{"formula": "amorphous In45Al28Sn27 oxide", "xc": "ML-r²SCAN+rVV10", "remark": "a learned potential made the glass", "elastic modulus (E) [GPa]": 123}
{"formula": "amorphous As29Pb27Ti24Bi20 oxide", "xc": "ML-r²SCAN+rVV10", "remark": "a learned potential made the glass", "elastic modulus (E) [GPa]": 46.8}
{"formula": "amorphous titanium aluminum oxynitride (Ti0.94Al0.06O1.155N0.543)", "xc": "ML-r²SCAN+rVV10", "remark": "a learned potential made the glass", "elastic modulus (E) [GPa]": 158}
{"formula": "amorphous Si0.57Zn0.32B0.11O1.63", "xc": "ML-r²SCAN+rVV10", "remark": "a learned potential made the glass", "elastic modulus (E) [GPa]": 59}
{"formula": "amorphous Se-Ge-Ta (40 at.% Ge and 20 at.% Ta, balance Se)", "xc": "ML-r²SCAN+rVV10", "remark": "a learned potential made the glass", "elastic modulus (E) [GPa]": 49.9}
{"formula": "amorphous silicon strontium oxynitride (Si0.91Sr0.09O1.319N0.394)", "xc": "ML-r²SCAN+rVV10", "remark": "a learned potential made the glass", "elastic modulus (E) [GPa]": 94}
{"formula": "amorphous Nb0.6Hf0.28Zr0.12O2.3", "xc": "ML-r²SCAN+rVV10", "remark": "a learned potential made the glass", "elastic modulus (E) [GPa]": 93}
{"formula": "amorphous Al0.43Ga0.27Zn0.21Mg0.09O1.35", "xc": "ML-r²SCAN+rVV10", "remark": "a learned potential made the glass", "elastic modulus (E) [GPa]": 119}